ML-DFT (r2SCAN) gives BaLaAgS<sub>3</sub> in Cmcm, No. 63 a total IR intensity of 2144 km/mol.
ML-r²SCAN+rVV10 and HSE06 predicts that Ag<sub>2</sub>SnP<sub>2</sub>S<sub>6</sub> in C2/c, No. 15 has a total IR intensity of 4421 km/mol.
ML-DFT (r2SCAN) predicts that Ac<sub>3</sub>Ge<sub>5</sub>N<sub>3</sub>O<sub>10</sub> in P2/c, No. 13 has a total IR intensity of 15515 km/mol.
ML-r²SCAN and HSE06 gives Gd<sub>3</sub>FeAlO<sub>7</sub> in P6<sub>3</sub>, No. 173 a total IR intensity of 9391 km/mol.
ML-DFT (r2SCAN) predicts that BaIn<sub>2</sub>P<sub>4</sub> in R3m, No. 160 has a total IR intensity of 1937 km/mol.
ML-DFT (r2SCAN) gives SrYCuSe2S in Cmcm a total IR intensity of 1703 km/mol.
ML-r²SCAN+rVV10 and r²SCAN predicts that CdSb<sub>2</sub>F<sub>8</sub> in Cmme, No. 67 has a total IR intensity of 3591 km/mol.
ML-DFT (r2SCAN) gives KNaTiO<sub>3</sub> in C2/c, No. 15 a total IR intensity of 3937 km/mol.
ML-r²SCAN+U and HSE06 predicts that HTiF<sub>4</sub> in R-3m, No. 166 has a total IR intensity of 5423 km/mol.
ML-DFT (r2SCAN) gives BSe<sub>2</sub> in P2<sub>1</sub>/c, No. 14 a total IR intensity of 627 km/mol.
ML-r²SCAN+rVV10 and r²SCAN gives CsPdBr<sub>3</sub> in Ibam, No. 72 a total IR intensity of 174 km/mol.
ML-DFT (r2SCAN) predicts that ScAgSeS in P2<sub>1</sub>, No. 4 has a total IR intensity of 2121 km/mol.